Predictions of a model fitted to DFT for real and hypothetical materials (not calculations).

ML-r2SCAN run on Cu6MgGe2 (P4/mmm) finished: ωp = 6.24 eV
ML-r2SCAN+rVV10 with HSE06 band edges run on R-3m GeSb2Te4(0001) on Fm-3m Rb2PbCl6(100) finished: ΔEv (GeSb2Te4 relative to Rb2PbCl6) = 2.05 eV
ML-HSE06 run on Ge3Se5F2 (P-1) finished: predicted Eg = 2.32 eV
ML-r2SCAN+rVV10 run on PrAlP2Se8 (P222) finished: me* = 1.63 m_e
ML-HSE06 run on MgK2P4O12 (I-4), native O interstitial (O_i) (remark: further charges may be stable) finished: donor level (+/0) above Ev = 1.63 eV
ML-r2SCAN run on La2Pd3Ge5 (Ibam), (021) surface finished: γ_surf = 1.04 J/m2
ML-r2SCAN run on crystalline Nb3HfC4/HfSiO4 interface, interfacial oxygen 7 nm⁻² (remark: a learned potential made the glass; this method failed a lab check) finished: eWF = 4.33 eV
ML-r2SCAN run on PbTi4C3 (P63/mmc) finished: shear elastic modulus = 122 GPa
ML-r2SCAN run on TiPt3Au6 (P21/m) finished: ωp = 3.68 eV
ML-r2SCAN run on F5Pb (P-3m1) finished: B0 = 26.1 GPa
ML-r2SCAN on a learned potential's paths run on BeHgS2 (Pmc21), interstitial S (S_i) diffusion, path: the easiest finished: migration energy ΔEm = 0.47 eV
ML-r2SCAN+rVV10 run on KAu2Sb2 (I4/mmm), neutral Au vacancy, Au-rich finished: ΔEf = 0.35 eV